Surrogate-model predictions:

crystal & symmetry & system & theory & remark & result \\
\hline
KAs(001) [P2₁2₁2₁]/BaSnO₃(110) [Pm3̄m] heterostructure, lattice match 2 & - & - & ML-r2SCAN+rVV10 with HSE06 band edges & - & valence offset (film less substrate) 2.98 eV \\
PtBeCl₆ & R3 & - & ML-DFT (r2SCAN) & - & estimated band gap 2.09 eV \\
InAl4As5 & P21 & - & ML-hybrid DFT (HSE06) & - & estimated band gap 2.24 eV \\
ScAl₃(111) [Pm3̄m]/AlSb(110) [F4̄3m] interface & - & - & ML-r2SCAN+rVV10 & this method failed a lab check & work of separation 1.17 J/m² \\
Ca(001)–LiYF₄(112) (scheelite type) interface & - & - & ML-r2SCAN+rVV10 with HSE06 band edges & - & electron barrier 2.12 eV \\
Ba2PH & R-3m & (10-14) surface & ML-DFT (r2SCAN) & - & ionization potential 3.12 eV \\
Ba₃In₂O₆(001) [I4/mmm]/Sr₂TiO₄(001) [I4/mmm] heterostructure & - & - & ML-r2SCAN+rVV10 with HSE06 band edges & - & valence offset (film less substrate) 0.01 eV \\
Tm₂CaO₄(120) surface & Ama2 & from the bulk band edges & ML-hybrid DFT (HSE06) & 4f levels left out & ionization potential 6.15 eV \\
GaZnZr₂La₂As₂ & Cmcm & - & ML-r2SCAN, quasi-harmonic to first order & - & mean linear thermal expansion at 300 K by r2SCAN 10.2 10⁻⁶/K \\
Zr₁₅ScLiO₃₁ & P1 & - & ML-DFT (r2SCAN) & - & formation energy -3.62 eV per atom \\
film of NbN(100) [Fm3̄m] on CaMg₂N₂(0001) [P3̄m1] & - & - & ML-r2SCAN+rVV10 with HSE06 band edges & this method failed a lab check & electron barrier 1.54 eV \\
Pt₂Ge on an AlAs(110) substrate & - & - & ML-DFT (r2SCAN) & - & interface energy 0.16 J/m² \\
Ru(0001) on TaN-ended Ta2N(11−21) (ε-Fe2N structure) & - & - & ML-r2SCAN+rVV10 & this method failed a lab check & work of separation 4.96 J/m² \\
SrGeO₃(100) [C2/c]/PbSe(110) [Fm3̄m] heterostructure, lattice match 2 & - & - & ML-r2SCAN+rVV10 with HSE06 band edges & - & valence offset (film less substrate) -3.37 eV \\
amorphous SiO2/HfO2 with an oxide layer of 75% Sr and 25% Dy & - & - & ML-DFT (r2SCAN) & a learned potential made the glass; this method failed a lab check; the HfO2 is largely crystalline & threshold shift -1.004 V \\
Tl(0001)–TiO2-terminated BaTiO₃(001) (cubic perovskite type) interface & - & - & ML-r2SCAN+rVV10 & this method failed a lab check & work of separation 0.73 J/m² \\
FeHf₄C₃P₂ & P2₁/m & - & ML-DFT (PBEsol) & - & resistivity at 300 K 39.4 μΩ cm \\
MoNi₄ on an O-terminated diamond(001) substrate & - & - & ML-r2SCAN with HSE06 band edges & this method failed a lab check & electron barrier 3.26 eV \\
P-3m1 HfS2(0001) on Pnma YF3(010) & - & - & ML-r2SCAN+rVV10 with HSE06 band edges & - & valence offset (film less substrate) 4.01 eV \\
Sr₂LiO₂Cl & R3̄m & - & ML-r2SCAN and HSE06 & - & static dielectric constant 10.0 \\
GaMg₂AgS₄ & I4̄2m & vacant sulfur site (VS) & ML-r2SCAN with HSE06 band edges & further charges may be stable & transition level above valence band (0/-1) 3.09 eV \\
Al₂SrBa₂As₄ & C2/m & substitutional lanthanum impurity at the strontium site (LaSr) & ML-r2SCAN+rVV10 with HSE06 band edges & further charges may be stable & transition level above valence band (+1/0) 0.78 eV \\
W host with B solute at T = 550 K & - & - & ML-DFT (r2SCAN) & - & free energy of segregation to grain boundaries -3.41 eV \\
HfWCr & P63mc & - & ML-DFT (r2SCAN) & - & plasma frequency 3.20 eV \\
H₁₀C₉SN₇ & Cmce & - & ML-r2SCAN+rVV10 & - & shear modulus 6.1 GPa \\
Sr2SnS4 & P21/c & - & ML-r2SCAN and r2SCAN+rVV10 & - & electronic permittivity 4.94 \\
NaSrAl2TeHBr6 & P-1 & - & ML-DFT (r2SCAN) & - & static dielectric constant 6.18 \\
AgMoO₆P(010) surface & P2₁/c & from the bulk band edges & ML-hybrid DFT (HSE06) & - & ionization potential 7.95 eV \\
VCs₂F₆ & Immm & - & ML-r2SCAN+U & without LO-TO splitting & highest zone-center phonon frequency 628 cm⁻¹ \\
YPb₂SbS₆ & P3̄ & - & ML-DFT (r2SCAN) & - & bulk modulus 42.0 GPa \\
amorphous germanium-tellurium-selenium (36 at.% Ge, 32 at.% Te and 32 at.% Se) & - & - & ML-hybrid DFT (HSE06) & a learned potential made the glass & estimated gap without tail states 1.54 eV \\
CoSiB₂Pb₂O₈ & I4₁/amd & at a temperature of 300 K & ML-r2SCAN+U & - & isotopically pure lattice thermal conductivity 2.01 W/(m K) \\